LaMnZn$_{11}$ (C2/m) by ML-DFT-r2SCAN -> single-crystal elastic constant C66 51.4 GPa
Ca$_{3}$LaNi (C2/m) by ML-DFT-r2SCAN -> single-crystal elastic constant C66 13.8 GPa
Ba4Ga2Te2S5 (P4/mbm) by ML-r2SCAN+rVV10 -> single-crystal elastic constant C66 24.9 GPa
Se$_{4}$SiCr$_{3}$ (Pmmm) by ML-DFT-r2SCAN -> single-crystal elastic constant C66 39.3 GPa
wurtz-stannite AgCd$_{2}$GaS$_{4}$ by ML-r2SCAN+rVV10 -> single-crystal elastic constant C66 17.8 GPa
La$_{2}$Ni$_{3}$AuSi$_{4}$ (P$\bar{4}$m2) by ML-DFT-r2SCAN -> single-crystal elastic constant C66 52.9 GPa
AgCu$_{2}$BS$_{4}$ (I$\bar{4}$2m) by ML-DFT-r2SCAN -> single-crystal elastic constant C66 36.2 GPa
CaScGe (P4/nmm) by ML-DFT-r2SCAN -> single-crystal elastic constant C66 48.6 GPa
CaInIrPd$_{9}$Au$_{4}$ (C2) by ML-DFT-r2SCAN -> single-crystal elastic constant C66 54.3 GPa
Au$_{2}$NiIn (P4/mmm) by ML-DFT-r2SCAN -> single-crystal elastic constant C66 42.0 GPa
Hf$_{3}$MgAlInSe$_{10}$ (C2) by ML-r2SCAN+rVV10 and r2SCAN -> single-crystal elastic constant C66 22.0 GPa
NaLaCS$_{4}$ (P2$_{1}$/m) by ML-r2SCAN+rVV10 -> single-crystal elastic constant C66 11.2 GPa
MgIn$_{5}$B$_{2}$Mo (C2/m) by ML-DFT-r2SCAN -> single-crystal elastic constant C66 32.5 GPa
RhP$_{3}$O$_{9}$ (P$\bar{1}$) by ML-DFT-r2SCAN -> single-crystal elastic constant C66 38.0 GPa
PMo$_{6}$Te$_{6}$ (C2/m) by ML-r2SCAN+rVV10 -> single-crystal elastic constant C66 15.5 GPa
La$_{2}$Mg$_{9}$FeCu$_{2}$Pt$_{4}$ (P2$_{1}$/m) by ML-DFT-r2SCAN -> single-crystal elastic constant C66 34.3 GPa
Ca2ScSnN (P4/mmm) by ML-DFT-r2SCAN -> single-crystal elastic constant C66 67.0 GPa
Cr$_{4}$In$_{2}$SnTe$_{6}$ (Cmmm) by ML-DFT-r2SCAN -> single-crystal elastic constant C66 25.8 GPa
WRh$_{3}$Al$_{2}$ (P2/c) by ML-DFT-r2SCAN -> single-crystal elastic constant C66 111.0 GPa
Y3MgCu2 (P4/mmm) by ML-DFT-r2SCAN -> single-crystal elastic constant C66 32.2 GPa
Co5PrCa3B4 (Pnma, No. 62) by ML-DFT-r2SCAN -> single-crystal elastic constant C66 63.8 GPa
TmBeGa (P4/nmm) by ML-DFT-r2SCAN -> single-crystal elastic constant C66 82.2 GPa
InCo3Os2 (P4/mmm) by ML-DFT-r2SCAN -> single-crystal elastic constant C66 106.8 GPa
W2MoSi3 (P4/nmm) by ML-DFT-r2SCAN -> single-crystal elastic constant C66 219.5 GPa
MoO$_{4}$Cu (Pmmm) by ML-DFT-r2SCAN -> single-crystal elastic constant C66 49.3 GPa
Ba$_{2}$Y$_{2}$O$_{5}$ (C2/m) by ML-DFT-r2SCAN -> single-crystal elastic constant C66 48.2 GPa
Ru$_{9}$Ge (C2/m) by ML-DFT-r2SCAN -> single-crystal elastic constant C66 178.8 GPa
MgNiW$_{2}$O$_{8}$ (P1) by ML-r2SCAN+U -> single-crystal elastic constant C66 65.0 GPa
HoMn$_{4}$O$_{8}$ (I4/mmm) by ML-DFT-r2SCAN -> single-crystal elastic constant C66 77.8 GPa
Ca$_{4}$PtN (C2/c) by ML-DFT-r2SCAN -> single-crystal elastic constant C66 16.4 GPa
Pb2CCrS6 (P-1) by ML-r2SCAN+rVV10 -> single-crystal elastic constant C66 13.8 GPa
La$_{2}$TiCu (P4/mmm) by ML-DFT-r2SCAN -> single-crystal elastic constant C66 24.9 GPa